Estimates from a network trained on simulations (not calculations)

ML-r2SCAN+rVV10 run on KBiP2Se6 (P2_1), (100) slab finished: γ_surf = 0.2 J/m2